## FeTiSnO6 in P21
ML-DFT-HSE06 results
estimated bandgap: 1.60 eV

## bilayer of LiPH2O2
ML-r2SCAN+rVV10 results
remark: this method failed a lab check
separation work: 0.153 J m-2

## Ca2In9NiAuN4 in P-42m
ML-DFT-r2SCAN results
unscreened plasma frequency: 3.08 eV

## NbRuB3 in Cmcm
ML-DFT-r2SCAN results
estimated bandgap: 0.00 eV

## La4Ni3Ge8 in Pmm2
ML-DFT-r2SCAN results
bulk modulus: 91 GPa

## Tc(0001)/cubic C(100)
ML-r2SCAN+rVV10 with HSE06 band edges results
remark: this method failed a lab check
electron injection barrier: 4.26 eV

## RbAlVF6 in Imma
ML-r2SCAN+U results
electron band mass: 0.57 m_e

## GdScO3 in Pnma, O migration by the interstitial mechanism, charge: -2, path: the easiest
ML-r2SCAN+U on a learned potential's paths results
diffusion energy barrier: 0.78 eV

## melt-quenched amorphous Al-Si-La-O-N (cation ratio Al:Si:La = 48:30:22, N/(N+O) = 0.08)
an ML model of a learned potential results
specific mass: 3.69 g/cm3

## TlTbS2 in R-3m, at 300 K
ML-r2SCAN+rVV10 results
isotopically pure lattice thermal conductivity: 2.01 W/m·K

## MgScAsTe in I212121, temperature: 300
ML-DFT-r2SCAN results
isotopically pure average lattice thermal conductivity at room temperature (r2SCAN, BTE): 5.8 W/m·K

## Ge in I41/amd, isolated C solute atom
ML-DFT-r2SCAN results
heat of solution ΔH_sol from the pure element: 2.84 eV

## Fe3Ag2Ge2S8 in I-4
ML-DFT-HSE06 results
high-frequency relative permittivity: 6.21

## ordered Cs0.5Li1.5Te in C2/m
ML-DFT-r2SCAN results
high-frequency relative permittivity: 4.22

## a-Al2O3 with a BaCo overlayer
ML-DFT-r2SCAN results
remark: a learned potential made the glass
work of separation W_sep without relaxation: 1.94 J m-2

## Y/InAlP2(001) stack
ML-DFT-r2SCAN results
interfacial energy σ: -3.17 J m-2